Surrogate-model predictions (not first-principles results)

At the ML-r2SCAN level, the Nb-Rh-Cu-Zn compound NbRhCuZn in #99 shows a reflectance at a wavelength of 633 nm of 61.3 %.
At the ML-r2SCAN level, the Y-Rh-Cu-In compound Y4RhCu2In in #166 shows a reflectance at a wavelength of 633 nm of 44.7 %.
According to ML-r2SCAN, Cr4HfZr3N8 in R-3m has a reflectance at a wavelength of 633 nm of 38.3 %.
According to ML-r2SCAN, the Hf-Cu compound HfCu9 in #12 has a reflectance at a wavelength of 633 nm of 62.6 %.
According to ML-r2SCAN, ordered LaPt2Ge0.5Si1.5 in #115 has a reflectance at a wavelength of 633 nm of 49.3 %.
According to ML-r2SCAN, Zr4ON in #109 has a reflectance at a wavelength of 633 nm of 47.4 %.
According to ML-r2SCAN, Zr3Ir2ZnGa2Al in Amm2 has a reflectance at a wavelength of 633 nm of 56.4 %.
At the ML-r2SCAN level, Pd4GeBi5 in #12 shows a reflectance at a wavelength of 633 nm of 64.9 %.
According to ML-r2SCAN, the Co-Zn-Ga compound Co6ZnGa5 in #113 has a reflectance at a wavelength of 633 nm of 52.3 %.
According to ML-r2SCAN, the Ba-Bi compound Ba5Bi3 in #140 has a reflectance at a wavelength of 633 nm of 38.4 %.
At the ML-r2SCAN level, CaRePd in Imma shows a reflectance at a wavelength of 633 nm of 60.1 %.
At the ML-r2SCAN level, scandium iridium silicide (Sc3IrSi3) in #62 shows a reflectance at a wavelength of 633 nm of 46.1 %.
According to ML-r2SCAN, molybdenum cobalt germanide (MoCo6Ge) in #187 has a reflectance at a wavelength of 633 nm of 64.3 %.
According to ML-r2SCAN, the Sc-Co-Ru compound Sc2Co3Ru in #166 has a reflectance at a wavelength of 633 nm of 61.7 %.
According to ML-r2SCAN, the Sr-Y-Co compound SrY8Co4 in #87 has a reflectance at a wavelength of 633 nm of 53.3 %.
At the ML-r2SCAN level, strontium palladium germanide (SrPd2Ge2) in #123 shows a reflectance at a wavelength of 633 nm of 56.2 %.
At the ML-r2SCAN level, Mg2Tl in P63/mmc shows a reflectance at a wavelength of 633 nm of 75.8 %.
According to ML-r2SCAN, the Sc-Mg-In compound Sc4MgIn3 in #51 has a reflectance at a wavelength of 633 nm of 54.4 %.
At the ML-r2SCAN level, ScNiGa2 in Cmcm shows a reflectance at a wavelength of 633 nm of 55.0 %.
According to ML-r2SCAN, BaTi30Tc28 in P4/mmm has a reflectance at a wavelength of 633 nm of 51.8 %.
At the ML-r2SCAN level, Ti14Zn9Pd7 in Cm shows a reflectance at a wavelength of 633 nm of 57.1 %.
At the ML-r2SCAN level, the Ti-Mn-Ga compound TiMnGa in #189 shows a reflectance at a wavelength of 633 nm of 54.5 %.
At the ML-r2SCAN level, the La-Pt-Sn compound LaPtSn2 in #139 shows a reflectance at a wavelength of 633 nm of 57.7 %.
According to ML-r2SCAN, Hf2MnAl3V3AgPt in P-62m has a reflectance at a wavelength of 633 nm of 55.1 %.